None of the values below was calculated or measured; each is a machine-learned estimate of what the named method would yield. Some random noise has been added.

Next is the W(110)/quartz-type SiO2(0001) interface with S at 0.55 monolayer coverage (remark: this method failed a lab check: a work of adhesion's change between two substrates), where ML-r2SCAN+rVV10 puts the impurity-modified work of separation at 0.5 J/m².
Within the ML-r2SCAN approximation, the relaxed adhesion energy (work per area to split the interface, minimized over which surface keeps the impurity) for rock salt-type TiN(001) covered first with 2.5e14 atoms/cm² of O and then with Ag(001) (remark: not checked against measurements) takes the value 0.7 J/m2.
With exchange and correlation described by ML-r2SCAN, the film-substrate work of separation (including relaxation, with the impurity remaining on the surface where it is more stable) for CaTiO3(001) (orthorhombic perovskite structure) covered first with 9.7e14 P atoms per square centimetre and then with Ga(010) (remark: not checked against measurements) is 0.21 J/m2.
Next is the CuAu(101)-on-HfO2(101) (tetragonal zirconia structure) interface carrying Cl at 10.0 atoms per nm² (remark: this method failed a lab check: a work of adhesion's change between two substrates), where ML-r2SCAN+rVV10 puts the work of adhesion (energy per area to part the interface into relaxed surfaces, leaving the impurity where the energy is lower) at 0.61 J/m².
For the impurity-modified work of separation for Cr(110) in contact with VN(110) (rock salt structure) across an interface containing C at 0.33 monolayer coverage (remark: this method has passed no lab check, and failed one on pairs that react), the ML-r2SCAN+rVV10 value is about 3.2 J/m².
